Provenance: each value below was estimated by a machine-learned model emulating the named method, and none was calculated or measured. Some random noise has been added.

ML-r2SCAN puts the dopant segregation energy for the TiPdGe (relaxed from COD 8102974)/SiGe(001) interface with one Cr atom in an interstitial position (remark: an idealized interface) at -2.1 eV.
With exchange and correlation described by ML-HSE06, the pair binding energy for the 1NN complex of a single La atom replacing Zn with the N interstitial in zinc-blende ZnSe (remark: all defects neutral) is 2.7 eV.
The defect-pair binding energy (all species neutral, positive for attraction) for Li on the Ge sublattice immediately neighbouring a single Cd atom replacing Ge in SiGe (F-43m), according to ML-HSE06, is 2.1 eV.
The ML-r2SCAN number for the best-site segregation energy (interface minus semiconductor interior) of a single Pt interstitial at the junction of YGe and Si(001) (remark: an idealized interface) is -2.48 eV.
The entry for substitutional Mg on the Si site sitting between the Eu film and the Si(001) surface (remark: an idealized interface) records the ML-r2SCAN bulk-to-interface segregation energy as about -3.6 eV.
Our ML-HSE06 estimate of the neutral-state binding energy for the centre in LaAlO3 resulting from the capture of an interstitial Cu atom by an empty O lattice site is about 2.73 eV.
Based on ML-HSE06, the complex binding energy (sum of the two neutral formation energies minus that of the neutral pair) for the Pd interstitial directly beside F substituting for Ge in SiGe, ordered as zinc blende (the real alloy is random) is estimated at 2.9 eV.
Property: pair binding energy (neutral charge states, negative if unbound); system: one Cl atom in place of a host O atom paired with the Mg-on-Hf substitution at nearest-neighbour distance in hafnon, HfSiO4; ML-HSE06 value: 7.1 eV.
Question: For the NiAl(110)/γ-LiAlO2-type LiAlO2(100) stack with F at an areal density of 10.1 nm^-2 between the layers (remark: this method failed a lab check: a work of adhesion's change between two substrates), what is the relaxed work of separation (cost per unit area of detaching the film, with the impurity on the more favourable face) in ML-r2SCAN+rVV10? Answer: about 0.8 J/m².
Note on a single Ru interstitial at the interface that Ge(111) forms with Sr (remark: an idealized interface): best-site segregation energy with ML-r2SCAN is about -2.57 eV.
